Neither calculated nor measured, every value below is a machine-learned model's estimate of what the named method would find. Some random noise has been added.

At the ML-estimated r2SCAN+rVV10 level, the relaxed work of separation (impurity left on the energetically preferred surface) for the Bi(0001)/tugarinovite-type MoO2(-101) interface after the addition of S at a dose of 9.6e14 cm^-2 (remark: this method has passed no lab check, and failed one on pairs that react) is 0.4 J/m².
What does ML-estimated r2SCAN+rVV10 give for the work of separation after relaxation of the interface between Tl(0001) and B-ended W2B(001) (CuAl2 structure) containing a sheet density of 4.1e14 F atoms per cm² (remark: this method has passed no lab check, and failed one on pairs that react)? 1.0 J/m².
[ML-estimated r2SCAN] The work of adhesion (energy per area to part the interface into relaxed surfaces, leaving the impurity where the energy is lower) for Ru(0001) on B-ended aluminium diboride-type HfB2(0001) with an amount of N equivalent to 0.11 ML trapped beneath the film (remark: not checked against measurements) is 3.7 J/m².
The ML-estimated r2SCAN+rVV10 result for the relaxed work of separation of the Ba(110)-on-rock salt-type TiC(110) interface carrying 3.8 atoms/nm² of S (remark: this method has passed no lab check, and failed one on pairs that react) is about 1.92 J/m².
Checked the ML-estimated r2SCAN impurity-modified work of separation for the Pt(111)-on-Li2O(111) (antifluorite structure) interface carrying 1/4 ML of Cl (remark: not checked against measurements) and got about 0.2 J/m2.
Evaluating the relaxed film-substrate work of separation for Ir(111) on HfO2(111) (baddeleyite structure) with O impurities at 1.2e15 cm⁻² trapped beneath the film (remark: not checked against measurements) with ML-estimated r2SCAN gives about 0.1 J/m².
System: Mo(110) bonded to B-ended TiB2(0001) (aluminium diboride structure) with N at 13.4 atoms per nm² in between (remark: this method has passed no lab check, and failed one on pairs that react); functional: ML-estimated r2SCAN+rVV10; relaxed work of separation: about 2.6 J/m2.
If you need the relaxed film-substrate work of separation for BaO-ended cubic perovskite-type BaZrO3(001) coated with Sr(001), with N at a dose of 5.7e14 cm^-2 at the boundary (remark: not checked against measurements), ML-estimated r2SCAN gives about 0.34 J/m².
For Ru(0001) in contact with X1 oxyorthosilicate-type La2SiO5(-101) across an interface containing 2.8 F atoms per square nanometre (remark: not checked against measurements), the ML-estimated r2SCAN relaxed separation work (lower of the values for leaving the impurity on the film or on the substrate) is 1.32 J/m2.
For the relaxed work of adhesion for bixbyite-type Y2O3(110) covered first with 11.4 atoms/nm² of Mg and then with Cu(111) (remark: this method failed a lab check: a work of adhesion's change between two substrates), the ML-estimated r2SCAN+rVV10 value is 1.1 J/m2.
According to ML-estimated r2SCAN+rVV10, the relaxed separation work for a layer of CuAu(101) on a substrate of Ti-ended TiB2(0001) (aluminium diboride structure) with S at 6.3 atoms per nm² sandwiched between them (remark: this method has passed no lab check, and failed one on pairs that react) equals 0.7 J/m2.
Turning to the Pd(001)/rock salt-type TiN(001) boundary decorated with Si at a dose of 7.0e14 cm^-2 (remark: this method has passed no lab check, and failed one on pairs that react), the ML-estimated r2SCAN+rVV10 work of separation after relaxation amounts to about 1.4 J/m².
Using ML-estimated r2SCAN+rVV10, we find that the film-substrate work of separation (including relaxation, with the impurity remaining on the surface where it is more stable) for the K(110)-on-TaN(110) (rock salt structure) interface carrying F at a dose of 9.8e14 cm^-2 (remark: this method has passed no lab check, and failed one on pairs that react) is 1.34 J/m2.
When the Ag(111)/Al-ended Ti2AlC(0001) (211 MAX structure) junction incorporating an amount of O equivalent to 1/3 ML (remark: this method has passed no lab check, and failed one on pairs that react) is treated with ML-estimated r2SCAN+rVV10, the work of adhesion (energy per area to part the interface into relaxed surfaces, leaving the impurity where the energy is lower) is 1.7 J/m².
The short answer is that the ML-estimated r2SCAN+rVV10 interfacial work of separation (both surfaces relaxed, impurity retained by the one that binds it more strongly) for AgMg(110) on rutile-type IrO2(100) with N at an areal density of 8.3 nm^-2 where the two meet (remark: this method has passed no lab check, and failed one on pairs that react) is about 2.7 J/m².
For Bi(0001) deposited over 12.6 atoms/nm² of N on Sc-ended ScB2(0001) (aluminium diboride structure) (remark: this method has passed no lab check, and failed one on pairs that react), the work of separation after relaxation at the ML-estimated r2SCAN+rVV10 level of theory is 0.5 J/m2.
Within the ML-estimated r2SCAN+rVV10 approximation, the relaxed film-substrate work of separation for Sn(100) bonded to α-cristobalite-type SiO2(111) with 1.9e14 F atoms per square centimetre in between (remark: this method failed a lab check: a work of adhesion's change between two substrates) takes the value about 0.65 J/m2.
Based on ML-estimated r2SCAN, the interfacial work of separation (both surfaces relaxed, impurity retained by the one that binds it more strongly) for TiSi2(111) (C54 structure) covered first with a sheet density of 6.7e14 Si atoms per cm² and then with Al(001) (remark: not checked against measurements) is estimated at 1.4 J/m².
